GeSiO4 [P3_121], Cl atom occupying an O lattice site / ML-r²SCAN with HSE06 band edges (remark: further charges may be stable) / transition level above valence band (0/-1): 4.87 eV
sodium lithium bromide Na2LiBr3 [Immm] / ML-DD-r²SCANH with spin-orbit coupling / estimated band gap: 7.28 eV
rubidium plutonium oxide RbPu2O6 [Amm2], (100) surface plane / ML-RPBE / adsorption energy of O by RPBE: 3.36 eV
Ga2Po3 [Cc] / ML-r²SCAN and r²SCAN+rVV10 / electronic permittivity: 14.6
aluminum tantalum oxide AlTaO4 [I4_1md] / ML-r2SCAN / hole mass: 1.78 m_e
ReB2(10−10) (rhenium diboride type) with a Pd(001) overlayer / ML-r²SCAN+rVV10 (remark: this method failed a lab check) / work of separation: 4.79 J/m²
Sc2Ti2O7 [C2/m], Ti vacancy / ML-r²SCAN with HSE06 band edges (remark: further charges may be stable) / transition level above valence band (0/-1): 2.44 eV
Li5Ga15P6Se10N4 [P2/m] / ML-r2SCAN / electronic permittivity by r2SCAN: 6.72
hafnium vanadium carbide HfV5C3 [C2/m], (111) surface plane / ML-r2SCAN / surface energy: 2.83 J/m2
monolayer TiS3 on Sc(10-10) / ML-r²SCAN+rVV10 / unrelaxed work of separation: 6.64 J/m²
lithium lanthanum telluride LiLa2Te4 [P2_1/m] / ML-r²SCAN+rVV10 / plasma frequency: 3.48 eV
ScNi/Si(100) stack, with Ti segregation / ML-r²SCAN with HSE06 band edges (remark: this method failed a lab check) / electron barrier: 0.21 eV
amorphous As33Sb6Te49Se12 / ML-r2SCAN (remark: a learned potential made the glass) / static dielectric constant: 25.6
Fe(100) (Im-3m)/ZrSiO4(110) (I4_1/amd) stack / ML-r²SCAN+rVV10 with HSE06 band edges (remark: this method failed a lab check) / electron barrier: 1.57 eV
Sc-Zn-Ga compound Sc3ZnGa2 [Cmcm], (001) surface plane / ML-r2SCAN / work function: 3.70 eV
CaAl2Si2O8 [P-1], Ca diffusion via vacancies, ion charge: 3, path: the easiest / ML-r²SCAN on a learned potential's paths / migration barrier: 2.37 eV
SmTi8AlP3Rh [I4mm], (112) surface / ML-r2SCAN / surface energy: 1.79 J/m2
K0.5Ag0.5NbO3/LaGa0.25Sc0.75O3 heterojunction on a (001) Ba0.5Pb0.5TiO3 substrate / an ML model of a dielectric-dependent hybrid with spin–orbit coupling (remark: this method failed a lab check) / electron barrier from the first layer into the second: 3.41 eV
AcCu2Ag8Pd2Au [Cmc2_1] / ML-r2SCAN / plasma frequency: 4.33 eV
Y-Mn-Co compound Y2MnCo2 [Immm] / ML-r2SCAN / shear modulus: 29.7 GPa
Rb2ZnCdMo2O9 [P2_1] / ML-r²SCANh / formation energy: -2.02 eV/atom
amorphous Sb57La36Ti7 oxynitride with 36% N / ML-r2SCAN (remark: a learned potential made the glass) / formation energy: -1.85 eV/atom
amorphous Ge36Sb6Ta43Se15 / ML-r²SCAN with HSE06's shift (remark: a learned potential made the glass; this method failed a lab check) / estimated Tauc gap: 2.07 eV
Sr2Pd(OH)8 [P2_1/c], O-on-Pd antisite / ML-HSE06 (remark: further charges may be stable) / transition level above valence band (0/-1): 2.30 eV
zinc beryllium oxide ZnBeO2 [Pmc2_1], Zn diffusing interstitially, ion charge: 2, path: the easiest / ML-r²SCAN+rVV10 on a learned potential's paths / migration barrier: 0.36 eV
Ba2B4Se13 [P2_1/c], N atom occupying a Se lattice site / ML-DD-RSH-CAM (remark: further charges may be stable) / transition level above valence band (0/-1): 1.14 eV
barium thorium sulfide BaTh2S5 [P2_1/c] / ML-r²SCAN+rVV10 / estimated band gap: 2.05 eV
La4MnPtAu2 [R-3m] / ML-r2SCAN / estimated band gap: 0.00 eV
amorphous Ge29Ga10S61 / ML-r²SCAN+D3 (remark: a learned potential made the glass) / formation energy: -0.37 eV/atom
Ba2SnVO6 [I4/mmm] / ML-r²SCAN+U / electron effective mass: 3.7 m_e
Ca8P7NO20 [Pmmm] / ML-HSE06 / electronic permittivity: 2.80
Fe3Y on an a-ZrO2 substrate / ML-r2SCAN (remark: a learned potential made the glass) / unrelaxed work of separation: 3.43 J/m²